Estimates for ideal, clean interfaces

Crystal  Theory  Remark  Work of separation [J/m²]
Pm-3m SrMg(110) on P63/mmc BN(0001)  estimated r2SCAN+rVV10  this method failed a lab check: work of separation  0.39
F-43m BeS(100) on P2/c ScNbO4(110)  estimated r2SCAN+rVV10  -  1.44
I4/mmm TiGa3(101) on P63/mmc Re(0001)  estimated r2SCAN+rVV10  -  4.08
Al(100) [Fm3̄m]/ZnCr₂O₄(110) [Fd3̄m] stack  estimated r2SCAN+rVV10  this method failed a lab check: work of separation  2.32
Fm-3m Rh(110) on P63/mmc SrAgP(10-10)  estimated r2SCAN+rVV10  this method failed a lab check: work of separation  2.23
NdZn(110) [Pm3̄m]/Lu₂Ti₂O₇(110) [Fd3̄m] stack  estimated r2SCAN+rVV10  this method failed a lab check: work of separation  1.34
Ti₃O(0001) [P3̄1c]/CoSi₂(111) [Fm3̄m] stack  estimated r2SCAN+rVV10  -  4.42
NbTe₂(201̄) [C2/m]/GaN(111)A [F4̄3m] stack  estimated r2SCAN+rVV10  this method failed a lab check: work of separation  1.06
CuPd(110) on W-ended W2B(001) (CuAl2 structure)  estimated r2SCAN+rVV10  this method has passed no lab check, and failed one on pairs that react  4.85
MoGe₂(101) [Pnma]/TiSi₂(010) [Cmcm] stack  estimated r2SCAN+rVV10  -  3.53
Pm-3m YPd3(111) on C2/c LuNbO4(110)  estimated r2SCAN+rVV10  this method failed a lab check: work of separation  1.43
Al(110) [Fm3̄m]/RbLaO₂(101̄4) [R3̄m] stack  estimated r2SCAN+rVV10  this method failed a lab check: work of separation  1.04
Pt₃Si(101̄) [C2/m]/SrTiN₂(001) [P4/nmm] stack  estimated r2SCAN+rVV10  this method failed a lab check: work of separation  1.9
Pm-3m SrTl(110) on P-3m1 Ti2O(01-11)  estimated r2SCAN+rVV10  -  1.6
Mg(0001) [P6₃/mmc]/Sc₂Te₃(001) [Fddd] stack  estimated r2SCAN+rVV10  this method failed a lab check: work of separation  0.59
Ru(101̄1) [P6₃/mmc]/LuPd(111) [Pm3̄m] stack  estimated r2SCAN+rVV10  -  3.74
I4/mmm WSi2(001) on Pnma Ni3B(001)  estimated r2SCAN+rVV10  -  4.7
ScGe(111) [Cmcm]/WP₂(021) [Cmc2₁] stack  estimated r2SCAN+rVV10  -  1.8
Yb(111) [Fm3̄m]/ZrRu(100) [Pm3̄m] stack  estimated r2SCAN+rVV10  -  3.3
Ni₂B(110) [I4/mcm]/NdOBr(001) [P4/nmm] stack  estimated r2SCAN+rVV10  this method failed a lab check: work of separation  0.52
La(001)/ReB₂(112̄0) interface  estimated r2SCAN+rVV10  this method has passed no lab check, and failed one on pairs that react  3.5
Hf₂Ge(112) [I4/mcm]/LaRh₂(111) [Fd3̄m] stack  estimated r2SCAN+rVV10  -  3.89
HfW₂(100) [Fd3̄m]/Ir₂Si(010) [Pnma] stack  estimated r2SCAN+rVV10  -  5.44
ZrS(001) [P4/nmm]/PtS(110) [P4₂/mmc] stack  estimated r2SCAN+rVV10  this method failed a lab check: work of separation  0.98